Compound & Symmetry & Theory & Interband ε2 (1 eV) \\
\hline
Sn₂Ag₈Mg & C2/m & ML-r²SCAN & 47.4 \\